# Values estimated by a neural network (not first-principles results)

According to ML-r2SCAN, glassy 66SiO₂–28MgO–6TiO₂ (mol%) (remark: a learned potential made the glass) has a ΔE_f of -2.9 eV per atom.
According to ML-r2SCAN+U, InCuCsP₆O₁₈ (space group P2₁/c) has an electron effective mass of 32 m0.
At the ML-r2SCAN level, PdAg2Zn3 (space group R3m) shows a rigidity modulus of 30 GPa.
At the ML-r2SCAN+rVV10 with HSE06 band edges level, the F-43m LiAlGe (100)/P6₃/mmc BN (0001) heterojunction shows a VBM of LiAlGe relative to BN of 3.4 eV.
According to ML-r2SCAN, Be₅CO₅ (space group Imm2) (remark: without LO-TO splitting) has a highest Γ-point phonon frequency of 1117 1/cm.
At the ML-r2SCAN, from the Fermi surface level, SrSi₂ (space group P6/mmm) shows an average plasma frequency of 6.0 eV.
At the ML-r2SCAN+rVV10 level, monolayer α-In2Se3 (tetrahedral In down) on Mg(10-10) shows an unrelaxed work of adhesion of 1.1 J m-2.
At the ML-r2SCAN+rVV10 with HSE06 band edges level, Os(0001) on LaInO3(010) (orthorhombic perovskite structure) shows an electron barrier height of 1.8 eV.